# Surrogate-model predictions for known or invented materials

Ca4Mg3PdS8 (space group Pmc21) by ML-HSE06 hybrid DFT => clamped-ion dielectric permittivity ε(∞) 5.36